Surrogate-model predictions

## yttrium pyrogermanate (001) with a tantalum carbide (100) overlayer
estimated r2SCAN+rVV10 results
remark: this method failed a lab check: work of separation
separation work: 1.39 J m⁻²

## Fm-3m TiC(100) on P42/mnm RuO2(110)
estimated r2SCAN+rVV10 results
separation work: 3.06 J m⁻²